Machine-learning estimates, not calculations

Task: estimate the ML-predicted r²SCAN+rVV10 result for Pm-3m YZn(110) on Fm-3m ThN(100).
Answer: work of interfacial separation 1.73 J m-2

Task: estimate the ML-predicted r²SCAN+rVV10 result for the CuPd(110)/GaN(11−20) interface (remark: this method failed its lab check).
Answer: work of separation (WoS) 2.02 J m-2